- La9Mg2In (P4/mmm), (201) surface: ML-r2SCAN meta-GGA surface formation energy 0.79 J/m2